# Neural-network predictions for materials that may not exist (not calculations)

ML-r2SCAN gives SrAg2SnS4 (I222) a hole effective mass m<sub>p</sub>* of 0.4 m₀.
ML-r2SCAN gives Be2PN3 (P1) a hole effective mass m<sub>p</sub>* of 1.3 m₀.
ML-r²SCAN+rVV10 gives C<sub>5</sub>H<sub>6</sub>OS<sub>2</sub> (P2<sub>1</sub>/c) a hole effective mass m<sub>p</sub>* of 6 m₀.
ML-r2SCAN predicts that RbLuSb2O7 (Ima2) has a hole effective mass m<sub>p</sub>* of 3.1 m₀.
ML-r2SCAN predicts that AgBi<sub>2</sub>CuO<sub>2</sub>Se<sub>2</sub> (P-4m2) has a hole effective mass m<sub>p</sub>* of 0.9 m₀.
ML-r2SCAN predicts that AuLaSnS<sub>3</sub> (Pnma) has a hole effective mass m<sub>p</sub>* of 0.6 m₀.
ML-r2SCAN predicts that Ba<sub>16</sub>TiCr<sub>7</sub>Pt<sub>8</sub>O<sub>48</sub> (P-1) has a hole effective mass m<sub>p</sub>* of 7 m₀.
ML-r²SCAN+rVV10 gives C<sub>10</sub>H<sub>13</sub>ClN<sub>3</sub>O<sub>3</sub>P (P-1) a hole effective mass m<sub>p</sub>* of 12 m₀.